About these data: all values are estimated by a machine-learned model of the named method and are neither calculated nor measured. Some random noise has been added.

The ML-predicted HSE06 value of the binding energy (drop in energy from two distant neutral defects to one neutral pair) for the nearest-neighbour pair of Cd occupying one Ge site and the Zr_Ge substitutional defect in germanium is 0.6 eV.
According to ML-predicted r2SCAN, the segregation energy per atom (most stable interface position minus a position inside the semiconductor) for substitutional Mg at the boundary between SiGe(001) and a film of NiGe (MnP type) (remark: an idealized interface) equals -1.6 eV.
Applied to H occupying one N site in the first coordination shell of an extra Na atom between lattice sites in wurtzite GaN, ML-predicted HSE06 gives the neutral-state binding energy as 2.6 eV.
The binding energy (drop in energy from two distant neutral defects to one neutral pair) that ML-predicted HSE06 assigns to a single Co atom replacing W in the first coordination shell of the Bi-on-Se substitution in monolayer WSe2 is 1.4 eV.
Result for the complex formed when interstitial B joins the CV cluster in silicon, ML-predicted HSE06 level, neutral-interstitial binding energy: about 6.3 eV.
Note that the ML-predicted HSE06 pair binding energy for a defect pair in silicon with Mo at an interstitial site next to a single W interstitial (remark: all defects neutral) is 0.89 eV.
